Machine-learning estimates, not calculations

At the surrogate HSE06 level, a defect pair of a silver substitutional on gallium and a silicon substitutional on gallium in hexagonal GaN shows a binding energy (positive if they attract) (Ag_Ga(0) + Si_Ga(+1) → Ag_Ga–Si_Ga(+1)) of 0.34 eV.